GeIn₂TeS₃ (P1, no. 1) by ML-r²SCAN+rVV10 and r²SCAN -> highest polar longitudinal optical phonon frequency 350 cm-1
NbHTe₂ (R3m, no. 160) by ML-r²SCAN+rVV10 shifted to the HSE06 gap -> refractive index n_c at 589 nm 4.16
YVO₄ (yttrium vanadate) (I4₁/a, no. 88) by ML-r²SCAN -> phonon free energy F_ph(1000 K) -194 meV per atom
CrCs₂H₅ (P4/mmm, no. 123) by ML-r²SCAN -> bandwidth of the spin-wave dispersion 33 meV
Mo₈VBe₂ (P1, no. 1) by ML-r²SCAN -> universal anisotropy index A^U 0.191
CuSrAs₂ (I4̄3m, no. 217) by ML-r²SCAN -> solar-weighted absorptance of an optically thick sample 48.4 %
Zn₄Au₂Pd (P1, no. 1) by ML-r²SCAN -> ħω_p,min 5.34 eV
AlRh₃Sm₃ (Cmcm, no. 63) by ML-r²SCAN -> Drude plasma energy (maximum over directions) 3.69 eV